Properties predicted by machine learning for possibly hypothetical materials (not calculations):

Calculations on Pt3Sn12Fe2Mn (C222_1) with ML-r2SCAN meta-GGA yield an estimated band gap of 0.00 eV.
Calculations on the LaYO3–KTaO3 heterointerface on KNbO3(001) with an ML model of a dielectric-dependent hybrid + spin-orbit coupling (remark: this method failed a lab check) yield a hole barrier from the first layer into the second of 0.02 eV.
Calculations on a (100) slab of InAu2 (Cmc2_1) with ML-r2SCAN meta-GGA yield a work function of 4.52 eV.
Calculations on a film of Ta5Si3 on InAlAs2(001) with ML-r²SCAN with HSE06 band edges (remark: this method failed a lab check) yield an electron barrier of 0.59 eV.
Calculations on AlCo2Y2 (Immm) with ML-r2SCAN meta-GGA yield a formation energy of -0.25 eV/atom.
Calculations on MnSb2TeF2 (P213) with ML-HSE06 hybrid DFT yield an estimated band gap of 1.70 eV.
Calculations on Y2CuRe2O14Te2 (P-1) with ML-r²SCAN+U yield a formation energy of -2.06 eV/atom.
With ML-r2SCAN meta-GGA, we obtain for largely disordered TiZr on amorphous Al2O3 (remark: a learned potential made the glass; this method failed a lab check) an effective work function of 3.59 eV.
With ML-r2SCAN meta-GGA, we obtain for TiFeSb (F-43m) (remark: without LO-TO splitting) a highest zone-center phonon frequency of 252 cm-1.
Calculations on RhAl6NiSr8O24 (Pm-3m) with ML-r²SCAN, quasi-harmonic to first order yield a mean linear thermal expansion at 300 K by r2SCAN of 11.0 10⁻⁶/K.
With ML-r2SCAN meta-GGA, we obtain for BaCaTe2O8 (R-3) a mean electron effective mass of 0.58 m_e.
Calculations on Ti2Fe2O7 (C2/m) with ML-r²SCANh (remark: without LO-TO splitting) yield a highest zone-center phonon frequency of 916 cm-1.
Calculations on Mg3Si2N2 (P21/m) with ML-r2SCAN meta-GGA yield a plasma frequency of 3.42 eV.
With ML-HSE06 on a learned potential's paths, we obtain for V_Be migration in BeSiO3 (R-3) (ion charge: 2, path: the easiest) a migration barrier of 1.35 eV.
With ML-r²SCAN+rVV10 with HSE06 band edges, we obtain for Cd(0001) on a BaF2(110) substrate an electron barrier of 3.46 eV.
With an ML model of a dielectric-dependent hybrid + spin-orbit coupling, we obtain for Ba0.5Ca0.5TiO3/BiScO3 on Sr0.5Pb0.5Zr0.75Ti0.25O3(001) (remark: this method failed a lab check) a hole barrier from the first layer into the second of -0.52 eV.
Calculations on Re2Zn19Mn7P7N36 (I-42m) with ML-evGW0 yield an estimated band gap of 1.47 eV.
With ML-r²SCAN+rVV10, we obtain for amorphous Si69Ba22P9 oxide (remark: a learned potential made the glass) a density of 3.14 g/cm³.
With ML-r²SCAN+rVV10, we obtain for Pt(001) on a LaAlO3(11−20) substrate (remark: this method failed a lab check) a work of separation of 1.51 J/m².
With ML-HSE06 hybrid DFT, we obtain for BaGeSi3O9 (Ama2) an electronic permittivity of 2.68.
Calculations on a solid solution of lead in ruthenium at a temperature of 700 K with ML-r2SCAN meta-GGA yield a free energy of segregation to grain boundaries of -1.00 eV.
With ML-r2SCAN meta-GGA, we obtain for NiW6Ti5 (Immm) a plasma frequency of 3.71 eV.
With ML-r2SCAN meta-GGA, we obtain for a (111) slab of In4Sc7Y4LaO4 (P4/mmm) a surface energy of 1.18 J/m2.
Calculations on a (1-10) slab of Zn3CaGe4O16 (P1) with an ML model of the study of adsorption in HSE06+D4 (starting from r²SCAN's structures) yield an adsorption energy of H by HSE06+D4 of -1.56 eV.